These calculated values have been blurred a little, so none is exact.

Question: For the Ti(Re) alloy at 750 K, what is the free energy of segregation to grain boundaries in approximate DFT-r2SCAN? Answer: -0.77 eV.
Our approximate DFT-r2SCAN estimate of the free energy of segregation to grain boundaries for the Au(B) alloy at 500 K is about -0.06 eV.
System: the Au(Sc) alloy at 750 K; functional: approximate DFT-r2SCAN; free energy of segregation to grain boundaries: about 0.06 eV.
For the Rh(Ru) alloy at 550 K, the approximate DFT-r2SCAN free energy of segregation to grain boundaries is 0.1 eV.
When the Au(Pb) alloy at 650 K is treated with approximate DFT-r2SCAN, the free energy of segregation to grain boundaries is about -0.7 eV.
For the Cu(Se) alloy at 800 K, we find the approximate DFT-r2SCAN free energy of segregation to grain boundaries to be about -0.70 eV.
Applied to Tl-doped hcp-Co at 400 K, approximate DFT-r2SCAN gives the free energy of segregation to grain boundaries as -0.48 eV.
In this work, the free energy of segregation to grain boundaries for Ir in hcp Co at 750 K at the approximate DFT-r2SCAN level is about 0.03 eV.
The approximate DFT-r2SCAN result for the free energy of segregation to grain boundaries of the Br impurity in W at T = 900 K is about -2.1 eV.
The approximate DFT-r2SCAN value of the free energy of segregation to grain boundaries for Os in Ag at 450 K is about 0.02 eV.
